ordered K₀.₅Rb₀.₅Fe₄P₃O₁₂ (P6₃22) was studied in ML-r2SCAN+U, where its hole mass equals 37 m_e.
Within ML-r2SCAN+U, the neutral O vacancy (V(O)) in lead nickel tantalum oxide (PbNi₇Ta₁₆O₄₈) (P-1) (under oxygen-rich conditions) is found to have a formation energy of 5.09 eV.
the junction between PbSnₓTi₁₋ₓO₃ (x = 0.25) and KTaₓNb₁₋ₓO₃ (x = 0.75) on a (001) SrZr₀.₂₅Sn₀.₇₅O₃ substrate was studied in an ML model of a dielectric-dependent hybrid with spin–orbit coupling (remark: this method failed a lab check), where its electron barrier from the first layer into the second equals 0.04 eV.
Within ML-r²SCAN, nickel copper antimonide (NiCuSb) (Fm-3m) is found to have a shear modulus of 39.3 GPa.
HoBi₃(BO₃)₄ (P3₁21) was studied in ML-r2SCAN+U, where its hole mass equals 2.46 m_e.
Within ML-r²SCAN, non-crystalline Fe–Co–Zr–B (54 at.% Fe, 29 at.% Co, 10 at.% Zr and 7 at.% B) (remark: a learned potential made the glass) is found to have a formation energy of 0.02 eV/atom.
Within ML-HSE06+D3, lithium technetium oxide (LiTcO₄) (Cmcm) is found to have a formation energy of -1.67 eV/atom.
the junction between GaAs₁₋ₓPₓ (x = 0.0625) and Al on a (001) Ge substrate was studied in ML-HSE06 with spin–orbit coupling (remark: this method failed a lab check), where its hole barrier from the first layer into the second equals 0.41 eV.
Al(001)/orthorhombic perovskite-structured LaScO₃(001) was studied in ML-r2SCAN+rVV10 with HSE06 band edges, where its electron barrier equals 1.67 eV.
Within ML-r²SCAN, a dilute Sr dopant in bcc W is found to have a heat of solution from its element of 6.27 eV.
PaOSBr (R3m) was studied in ML-r2SCAN, quasi-harmonic to first order, where its mean linear thermal expansion at 300 K by r2SCAN equals 13.8 10⁻⁶/K.
Within ML-HSE06, barium bismuth gold oxide (BaBiAuO₂) (P1) is found to have a predicted band gap of 0.96 eV.
amorphous PrLuO3 on 4H-SiC was studied in ML-r2SCAN with hybrid band edges (remark: a learned potential made the glass; this method failed a lab check; 4f levels left out), where its electron barrier equals -0.07 eV.
Within ML-r²SCAN, MgZnPdF7 (P2) is found to have an electronic permittivity of 3.05.
1L GeSe on a Ga(010) electrode was studied in ML-r2SCAN+rVV10, where its unrelaxed work of separation equals 1.20 J/m².
the junction between CdS₁₋ₓSeₓ (x = 0.9375) and CdSe on a (001) Zn₀.₆₂₅Cd₀.₃₇₅Se substrate was studied in ML-HSE06 with spin–orbit coupling (remark: this method failed a lab check), where its hole barrier from the first layer into the second equals -0.03 eV.
Within ML-r²SCAN, Ca2Sc4Ga4RuW3 (Pmmm) is found to have a bulk modulus of 92 GPa.
Within ML-r²SCAN, Zn3FeTe4 (P-3m1) is found to have a predicted band gap of 0.41 eV.
Within ML-r²SCAN, CaAl2S4 (Pnma) (remark: without LO-TO splitting) is found to have a highest zone-center phonon of 498 cm-1.
Within ML-r2SCAN+rVV10, Zn(0001)/orthorhombic perovskite-structured CaSnO₃(001) (remark: this method failed a lab check) is found to have a work of separation of 0.90 J/m².
Ru₃Ni₂In₂ intermetallic (C2/m) was studied in ML-r²SCAN, where its formation energy equals 0.05 eV/atom.
The (001) surface of GeMo9Pt28W21 (P4/mmm) was studied in ML-r²SCAN, where its surface energy equals 1.78 J/m2.
Within ML-r²SCAN, the (112) surface of LaScNi2Bi2 (P-4m2) (from the bulk band edges) is found to have an ionization potential of 3.63 eV.
Within ML-r2SCAN+rVV10, amorphous Ga67In15Ag14Si4 oxide (remark: a learned potential made the glass) is found to have a Young's modulus of 101 GPa.